Values estimated by a neural network

According to ML-r²SCAN+U, with HSE06's ε∞, Fe3 Mo1 O16 V4 in P2/m has a static permittivity of 16.4.